Estimated by a model fitted to DFT

Task: estimate the ML-HSE06 hybrid DFT result for Fe on Ti's site next to Si on Ti's site in tetragonal SrTiO3 in I4/mcm.
Answer: pair binding energy (positive means attraction) for Fe<sub>Ti</sub>[+1] + Si<sub>Ti</sub>[0] → (Fe<sub>Ti</sub>-Si<sub>Ti</sub>)[+1] 0 eV

Task: estimate the estimated HSE06 hybrid DFT result for a defect pair of substitutional Cd on the Hf site and Cu at an interstitial site in monoclinic hafnia in P2<sub>1</sub>/c, #14.
Answer: pair binding energy (positive means attraction) for Cd<sub>Hf</sub>[-2] + Cu<sub>i</sub>[-1] → (Cd<sub>Hf</sub>-Cu<sub>i</sub>)[-3] 0.17 eV

Task: estimate the ML-estimated HSE06 hybrid DFT result for a defect pair of substitutional Ti on the Hf site and substitutional Zn on the Hf site in hafnium silicate in I4<sub>1</sub>/amd, #141.
Answer: pair binding energy (positive means attraction) for E<sub>F</sub> at midgap 0.23 eV

Task: estimate the surrogate HSE06 hybrid DFT result for F on S's site next to interstitial Na in 2H-MoS2 in P63/mmc.
Answer: pair binding energy (positive means attraction) for F<sub>S</sub>[+1] + Na<sub>i</sub>[+1] → (F<sub>S</sub>-Na<sub>i</sub>)[+2] -0.34 eV

Task: estimate the ML-HSE06 hybrid DFT result for a defect pair of substitutional N on the O site and Cl at an interstitial site in B1 magnesium oxide.
Answer: pair binding energy (positive means attraction) for neutral defects 2.42 eV

Task: estimate the surrogate HSE06 hybrid DFT result for a defect pair of substitutional W on the Si site and the Si vacancy in sinoite (disilicon dinitride oxide).
Answer: pair binding energy (positive means attraction) for W<sub>Si</sub>[0] + V<sub>Si</sub>[-2] → (W<sub>Si</sub>-V<sub>Si</sub>)[-2] 2.71 eV

Task: estimate the surrogate HSE06 hybrid DFT result for a defect pair of substitutional F on the Si site and substitutional Pd on the C site in 3C-silicon carbide (remark: shallow levels aren't counted).
Answer: ε(+3/+2) − E<sub>v</sub> 0.08 eV

Task: estimate the ML-HSE06 hybrid DFT result for a defect pair of substitutional Al on the Sn site and substitutional Si on the Sn site in α-tin monoxide.
Answer: pair binding energy (positive means attraction) for neutral defects 0.1 eV

Task: estimate the estimated HSE06 hybrid DFT result for a defect pair of substitutional Si on the O site and Be at an interstitial site in rhombohedral LAO.
Answer: pair binding energy (positive means attraction) for neutral defects 4.24 eV

Q: What does surrogate HSE06 hybrid DFT give for a defect pair of substitutional Ta on the Ga site and substitutional Ti on the Ga site in ZB gallium arsenide (remark: shallow levels aren't counted)?
A: The E<sub>c</sub> − ε(+3/+2) is 1.2 eV.

Task: estimate the ML-estimated HSE06 hybrid DFT result for Au on C's site next to S on C's site in C in Fd-3m.
Answer: pair binding energy (positive means attraction) for E<sub>F</sub> at midgap 4.7 eV

Task: estimate the ML-HSE06 hybrid DFT result for a defect pair of substitutional Sr on the Al site and substitutional Y on the Al site in wurtzite aluminum nitride in P6<sub>3</sub>mc, #186.
Answer: pair binding energy (positive means attraction) for E<sub>F</sub> at midgap -0.04 eV